At the ML-HSE06 + spin-orbit coupling level, CdSe0.125Te0.875/CdTe on InSb(110) (remark: this method failed a lab check) shows a barrier height for holes going from CdSe₀.₁₂₅Te₀.₈₇₅ to CdTe of -0.04 eV. At the ML-r²SCAN+rVV10 level, Rb₈TeSe₃I₁₆ in #2 shows an E_f of -0.99 eV per atom. At the ML-HSE06 with spin-orbit coupling where it matters, over all directions level, AlAsS₄ in #16 (carriers: electrons) shows an electron band mass of 1.55 mₑ. According to ML-r²SCAN+rVV10, Fd-3m Si(111) on Fd-3m Si(100), fit 3 (remark: this method failed a lab check) has a work of separation of 2.69 J/m². According to ML-r²SCAN+rVV10 with HSE06 band edges, a CuAlTe₂(001)/Ag₂BaSnSe₄(010) stack has a barrier height for holes going from CuAlTe₂ to Ag₂BaSnSe₄ of -0.50 eV. According to ML-DFT (r2SCAN), CeCu₂Zn₃ in #191 has an E_f of -0.27 eV per atom. According to ML-DFT (r2SCAN), Co₂Ag₂GaAs in #38 has an E_f of 0.00 eV per atom. At the ML-r²SCAN+rVV10 level, a-Ba₁₈.₆Hf₁₂.₄Al₁₀.₃O₅₈.₈ (remark: a learned potential made the glass) shows an energy of formation from the elements of -3.38 eV per atom. According to ML-DFT (r2SCAN), Ti3Nb2V4N6 in P4/mmm has a shear modulus of elasticity of 158 GPa. According to ML-DFT (r2SCAN), a neutral Ir vacancy in Li14UZr6Ir14 in P-3 (Ir-rich) has a formation enthalpy of 1.32 eV. According to ML-DFT (r2SCAN), Y₂Sc₄InAg₅ in #12 has a shear modulus of elasticity of 29.0 GPa. At the ML-r²SCAN with HSE06 band edges level, a Zn/H-terminated diamond(100) Schottky contact (remark: this method failed a lab check) shows a ΦBn of 4.91 eV. At the ML-DFT (r2SCAN) level, RuRh₂Pt in #119 shows a room-temperature resistivity of 10.5 μΩ cm. According to an ML model of the study of adsorption in HSE06 (starting from r²SCAN's structures), the Hf₂AgC(0001) surface in #194 has a ΔE_O* (HSE06) of -3.37 eV. At the ML-DFT (r2SCAN) level, Tb₃WRe₇ in #65 shows an intraband plasma frequency of 3.04 eV. At the ML-r²SCAN+rVV10 level, Ca₂P₂Se₆ in #148 shows a mh* of 1.70 mₑ. At the ML-DFT (r2SCAN) level, Ni₂Be₆In in #12 shows a predicted electronic band gap of 0.00 eV. According to ML-DFT (r2SCAN), Cr3Zn3O8 in P4mm has a B0 of 188 GPa. According to ML-DFT (r2SCAN), Sc6ZrAl in Cmmm has a room-temperature resistivity of 131 μΩ cm. At the ML-r²SCAN with HSE06's shift level, amorphous As37Se41B22 (remark: a learned potential made the glass; this method failed a lab check) shows a predicted optical band gap (Tauc) of 1.68 eV. At the ML-r²SCAN+rVV10 with HSE06 band edges level, a film of Cu₃Au(111) on TiO₂(101) (rutile structure) shows a ΦBn of 0.44 eV. At the ML-DFT (r2SCAN) level, Pa₂MnO₆ in #2 shows a shear modulus of elasticity of 60 GPa. According to ML-HSE06 + spin-orbit coupling, the MgS₀.₇₅Se₀.₀₆₂₅Te₀.₁₈₇₅/ZnMgSe (Zn fraction 0.1875) heterojunction, (001) orientation, at the in-plane lattice constant of GaSb (remark: this method failed a lab check) has a barrier height for holes going from MgS₀.₇₅Se₀.₀₆₂₅Te₀.₁₈₇₅ to Zn₀.₁₈₇₅Mg₀.₈₁₂₅Se of 0.20 eV. At the ML-DFT (r2SCAN) level, crystalline RuN on amorphous Al2O3 (remark: a learned potential made the glass) shows an unrelaxed work of adhesion of 1.38 J/m².